Surrogate-model predictions

Compound; Method; Remark; Work of separation [J/m²]
Os(0001) on tetragonal BaTiO₃(110); ML-r²SCAN+rVV10; this method failed a lab check: work of separation; 1.35
Fd-3m Bi2Ir2O7(110) on Pnma GeS(001); ML-r²SCAN+rVV10; this method failed a lab check: work of separation; 1.09
P63/mmc NbSe2(0001) on P63/mmc Dy(10-10); ML-r²SCAN+rVV10; -; 2.39
Li(110) on MoC(112̄0); ML-r²SCAN+rVV10; -; 2.48
PaAs₂(001) on NbO(100); ML-r²SCAN+rVV10; -; 2.33
Cd(0001) bonded to LaScO₃(001) (orthorhombic perovskite structure); ML-r²SCAN+rVV10; this method failed a lab check: a work of adhesion's change between two substrates; 0.61
LiTl(110) on Th₃P₄(110); ML-r²SCAN+rVV10; this method failed a lab check: work of separation; 1.17
I4/mmm HfH2(101) on Pbam Ca2SnO4(010); ML-r²SCAN+rVV10; this method failed a lab check: work of separation; 2.81
NaCl(110) on ZnSe(110); ML-r²SCAN+rVV10; -; 0.68
Sn(110) on AcH₂(111); ML-r²SCAN+rVV10; -; 1.3
Fm-3m Co(111) on P-4m2 CdZnTe2(001) [zincblende (100)]; ML-r²SCAN+rVV10; this method failed a lab check: work of separation; 1.31
P-3m1 HfTe2(0001) on P213 PtAl(111); ML-r²SCAN+rVV10; -; 1.32
Ni₅Ge₃(100) on Mg₂Ge(110); ML-r²SCAN+rVV10; this method failed a lab check: work of separation; 2.31
P63/mmc Hf(10-11) on Fm-3m Rh2P(100); ML-r²SCAN+rVV10; -; 5.65
LiCoO₂(0001) on Li₂O(111); ML-r²SCAN+rVV10; -; 1.57
Ce(111) on MgF2(100) (rutile structure); ML-r²SCAN+rVV10; this method failed a lab check: a work of adhesion's change between two substrates; 0.64